Surrogate-model predictions

{"compound": "β-Si3N4", "system": "nearest-neighbour configuration of Fe at an interstitial site and Mg substituting for Si", "method": "surrogate HSE06", "charge-conserving binding energy for Mg_Si(-2) + Fe_i(+1) → Mg_Si–Fe_i(-1) [eV]": 1.85}
{"compound": "diamond-cubic Ge", "system": "one Bi atom in place of a host Ge atom paired with the O_i defect at nearest-neighbour distance", "method": "estimated HSE06", "binding energy (attraction positive) for Bi_Ge(+1) + O_i(0) → Bi_Ge–O_i(+1) [eV]": 0.01}
{"compound": "hexagonal La2O3", "space_group": "P-3m1", "system": "Se on O's site next to a vacancy of O", "method": "ML-HSE06", "binding energy (positive if they attract) (Se_O(-1) + v_O(-2) → Se_O–v_O(-3)) [eV]": 0.57}
{"compound": "tetragonal rutile SnO2", "system": "F-on-O substitution directly beside a single As atom replacing O", "method": "ML-estimated HSE06", "binding energy associated with As_O(0) + F_O(+1) → As_O–F_O(+1) [eV]": 0.33}